Surrogate-model predictions

1. tetragonal V3B2(201)/CsCl-type YbPd(110) junction: ML-r²SCAN+rVV10 W_sep 3 J m-2
2. hexagonal TiB2(0001)/rhombohedral B6As(0001) junction: ML-r²SCAN+rVV10 (remark: this method failed a lab check: work of separation) W_sep 5.6 J m-2
3. tetragonal Zr2Ni(101)/tetragonal BaNb4O6(001) junction: ML-r²SCAN+rVV10 W_sep 2.6 J m-2
4. cubic La(110)/rhombohedral Ni3C(11-23) junction: ML-r²SCAN+rVV10 W_sep 3.6 J m-2
5. rhombohedral LiPb(01-12)/tetragonal CdZnTe2(112) [zincblende (110)] junction: ML-r²SCAN+rVV10 (remark: this method failed a lab check: work of separation) W_sep 0.6 J m-2
6. In(101)/MgWO4(−111) (wolframite type) stack: ML-r²SCAN+rVV10 (remark: this method failed a lab check: a work of adhesion's change between two substrates) W_sep 0.4 J m-2
7. Fm-3m Rh2P(100) on Fd-3m LaRu2(111): ML-r²SCAN+rVV10 W_sep 3.5 J m-2
8. R3m NiS(11-20) on P6/mmm NbAu2(11-20): ML-r²SCAN+rVV10 W_sep 2.2 J m-2
9. Pm-3m PrHg(110) on Cmm2 V2MoO8(010): ML-r²SCAN+rVV10 (remark: this method failed a lab check: work of separation) W_sep 3.1 J m-2
10. Mg(0001) on ScPO4(100) (zircon structure): ML-r²SCAN+rVV10 (remark: this method failed a lab check: a work of adhesion's change between two substrates) W_sep 0.6 J m-2
11. Sn(100)/Mo-terminated Mo3Si(001) (A15 type) stack: ML-r²SCAN+rVV10 (remark: this method has passed no lab check, and failed one on pairs that react) W_sep 2.6 J m-2
12. P63/mmc PtSn(10-10) on I-42d MgGeP2(110): ML-r²SCAN+rVV10 (remark: this method failed a lab check: work of separation) W_sep 1.6 J m-2
13. P-62m TaN(10-10) on R-3m CaCN2(01-12): ML-r²SCAN+rVV10 (remark: this method failed a lab check: work of separation) W_sep 2 J m-2
14. hexagonal CuS(0001)/hexagonal HfB2(0001) junction: ML-r²SCAN+rVV10 W_sep 4.3 J m-2
15. orthorhombic ScGe2(010)/rhombohedral TlSbTe2(01-12) junction: ML-r²SCAN+rVV10 (remark: this method failed a lab check: work of separation) W_sep 1.5 J m-2
16. tetragonal Ti2N(210)/monoclinic ZrS3(001) junction: ML-r²SCAN+rVV10 (remark: this method failed a lab check: work of separation) W_sep 3.1 J m-2
17. D022 NbGa3(101)/orthorhombic SrV2O6(100) junction: ML-r²SCAN+rVV10 (remark: this method failed a lab check: work of separation) W_sep 0.9 J m-2
18. R-3m PtCoO2(01-12) on Fm-3m Ni(110): ML-r²SCAN+rVV10 W_sep 2.8 J m-2
19. cubic TiN(100)/hexagonal CrSb(10-10) junction: ML-r²SCAN+rVV10 W_sep 0.7 J m-2
20. monoclinic Nb2Se(100)/orthorhombic Fe3C(010) junction: ML-r²SCAN+rVV10 W_sep 2.9 J m-2
21. C15 HfMo2(100)/hexagonal MnAs(10-10) junction: ML-r²SCAN+rVV10 W_sep 3.1 J m-2
22. Cr(110) on Re-ended ReB2(0001) (rhenium diboride structure): ML-r²SCAN+rVV10 (remark: this method has passed no lab check, and failed one on pairs that react) W_sep 5.4 J m-2
23. orthorhombic Ti9Se2(010)/cubic Rb2PtCl6(110) junction: ML-r²SCAN+rVV10 (remark: this method failed a lab check: work of separation) W_sep 1.3 J m-2
24. α-Pa(110)/delafossite PtCoO2(01-12) junction: ML-r²SCAN+rVV10 W_sep 4.4 J m-2
25. L10 NbIr(110)/orthorhombic Na2S5(110) junction: ML-r²SCAN+rVV10 (remark: this method failed a lab check: work of separation) W_sep 3.1 J m-2
26. orthorhombic NiGe(011)/hexagonal Pt2B(0001) junction: ML-r²SCAN+rVV10 W_sep 2.9 J m-2
27. β-W(110)/cubic NiMnSb(110) junction: ML-r²SCAN+rVV10 W_sep 3.8 J m-2
28. Re(0001)/IrO2(110) (rutile type) stack: ML-r²SCAN+rVV10 (remark: this method has passed no lab check, and failed one on pairs that react) W_sep 3.5 J m-2
29. cubic LaSe(100)/cubic TmAu(111) junction: ML-r²SCAN+rVV10 W_sep 1.5 J m-2
30. hexagonal Sc5Si3(0001)/hexagonal PrBr3(10-10) junction: ML-r²SCAN+rVV10 (remark: this method failed a lab check: work of separation) W_sep 0.9 J m-2
31. zinc-blende BeTe(110)/cubic RbGeI3(110) junction: ML-r²SCAN+rVV10 W_sep 0.2 J m-2
32. P63/mmc TiSe(10-10) on R-3m SrCN2(11-20): ML-r²SCAN+rVV10 (remark: this method failed a lab check: work of separation) W_sep 0.5 J m-2